Task: estimate the ML-HSE06 with spin–orbit coupling result for GaAs1−xPx (x = 0.0625)/In0.3125Ga0.6875As0.125Sb0.875 on GaSb(110) (remark: this method failed a lab check).
Answer: conduction band offset (second layer relative to the first layer) 0.7 eV

Q: What does ML-HSE06 with spin–orbit coupling give for AlP/Al0.25Ga0.75As0.1875P0.8125 on AlAs(001) (remark: this method failed a lab check)?
A: The conduction band offset (second layer relative to the first layer) is 0.4 eV.

Q: What does ML-HSE06 with spin–orbit coupling give for ZnxCd1−xS (x = 0.1875)/In0.6875Ga0.3125As0.5P0.5 on InP(001) (remark: this method failed a lab check)?
A: The conduction band offset (second layer relative to the first layer) is -0.1 eV.

Task: estimate the ML-HSE06 with spin–orbit coupling result for Si1−xSnx (x = 0.0625)/Si1−xGex (x = 0.125) on Ge(001) (remark: this method failed a lab check).
Answer: conduction band offset (second layer relative to the first layer) 0.0 eV